Surrogate-model predictions

{"compound": "cubic ThSe(100)/cubic ZnTe(110)", "method": "ML-predicted r²SCAN+rVV10", "remark": "this method failed a lab check: work of separation", "work of interfacial separation [J m⁻²]": 0.73}
{"compound": "hexagonal PdTe(10-10)/orthorhombic NbB(010)", "method": "ML-predicted r²SCAN+rVV10", "work of interfacial separation [J m⁻²]": 3.22}
{"compound": "P63/mmc Ta4AlC3(0001) on Pm-3m NiAl(111)", "method": "ML-predicted r²SCAN+rVV10", "work of interfacial separation [J m⁻²]": 4.5}
{"compound": "orthorhombic YGe3(010)/cubic Co2FeAl(100)", "method": "ML-predicted r²SCAN+rVV10", "work of interfacial separation [J m⁻²]": 4.65}
{"compound": "Fm-3m Pb(100) on Fm-3m RbH(100)", "method": "ML-predicted r²SCAN+rVV10", "remark": "this method failed a lab check: work of separation", "work of interfacial separation [J m⁻²]": 0.38}
{"compound": "hexagonal Nb3Te4(10-10)/trigonal ZrTe2(0001)", "method": "ML-predicted r²SCAN+rVV10", "work of interfacial separation [J m⁻²]": 0.81}
{"compound": "Pt3Sn(111) on top of Pb-terminated PbTiO3(100)", "method": "ML-predicted r²SCAN+rVV10", "remark": "this method failed a lab check: a work of adhesion's change between two substrates", "work of separation (WoS) [J m⁻²]": 0.85}
{"compound": "hexagonal AuSn(0001)/hexagonal ZrTe(10-10)", "method": "ML-predicted r²SCAN+rVV10", "work of interfacial separation [J m⁻²]": 1.1}